These calculated values have been blurred a little, so none is exact

approximate HSE06 gives a Ta substitutional on Hf adjacent to a Ba substitutional on Hf in monoclinic HfO2 an E_bind (positive = bound) for Fermi level at the conduction band minimum of 0.1 eV.

approximate r2SCAN predicts that vacancy-assisted diffusion of substitutional N on C sites in 3C-SiC (space group F-43m) (q = +2, unpaired electrons: 1) has a three-dimensional migration energy of 4.98 eV.

approximate HSE06 predicts that an O interstitial adjacent to an O interstitial in Si has an E_bind (positive = bound) for Fermi level in the middle of the gap of 0.17 eV.

approximate HSE06 gives As on N's site next to Cd on Ga's site in wurtzite GaN (space group P63mc) (remark: As_N–Cd_Ga can rearrange into a lower defect) an E_bind (positive = bound) for (As_N–Cd_Ga)^0 from As_N^0 + Cd_Ga^0 of 1.3 eV.

approximate HSE06 predicts that a vacancy of F next to a vacancy of F in CaF2 (space group Fm-3m) has an E_bind (positive = bound) for (V_F–V_F)^- from V_F^- + V_F^0 of 0.23 eV.

approximate r2SCAN gives As migration by the interstitial mechanism in BN (space group P63/mmc) (hexagonal, charge -1) a migration energy barrier E_m parallel to the (0 0 1) plane of 0.11 eV.

approximate HSE06 gives In migration by the interstitial mechanism in HfSiO4 (space group I41/amd) (zircon-type, charge +1) a migration barrier along [0 0 1] of 0.3 eV.

approximate HSE06 gives a C substitutional on O in ordered Hf0.5Zr0.5O2 (space group Pc) (ordered arrangement of the alloy atoms) an E_c − ε(2+/2-) of 2.69 eV.

approximate HSE06 predicts that a vacancy on the Al sublattice adjacent to a C substitutional on Al in sapphire (Al2O3) (remark: v_Al can rearrange into a lower defect) has an E_bind (positive = bound) for (C_Al–V_Al)^+ from C_Al^+ + V_Al^0 of 1.92 eV.

approximate HSE06 gives a N substitutional on O adjacent to a Ga substitutional on Si in quartz (SiO2) (space group P3221) an E_bind (positive = bound) for (Ga_Si–N_O)^0 from Ga_Si^0 + N_O^0 of 1.86 eV.

approximate HSE06 gives a N self-interstitial adjacent to a B substitutional on Al in AlN an E_bind (positive = bound) for (B_Al–N_i)^2+ from B_Al^+ + N_i^+ of 1.8 eV.

approximate r2SCAN predicts that vacancy-assisted diffusion of substitutional N on As sites in GaAs (q = -1) (remark: The lowest form's or the saddle's largest moves, in the smaller cell and then in HSE06, add up to over 0.8 Å, so HSE06's value is less sure) has a three-dimensional migration energy of 1.79 eV.